# Output of a DFT surrogate for known or invented materials

At the ML-DFT-r2SCAN level, a (021)-oriented surface of CuSn$_{15}$Bi$_8$P$_8$ (P1, No. 1) shows a surface energy of 0.43 J/m2.